Estimates, from a fitted model

Columns: ML-estimated fusion temperature [K]; ML-estimated mean atomic volume [Å³]
Al₃Sn₂Se₂ (aluminum tin selenide), 920 25.4
PtBr2, 677 27.1
Zr₃ZnF₁₄ (zirconium zinc fluoride), 1041 13.23
Nb₂Pt₇ intermetallic (C2/m, no. 12), 2050 15.29
CoCu intermetallic, 1378 11.46
Ce₆Pt₇Al₁₆ intermetallic, 1780 19.28
iridium(IV) fluoride (IrF₄), 594 12.98
Sr₅Hg₁₉ intermetallic (I4/m, no. 87), 776 25.6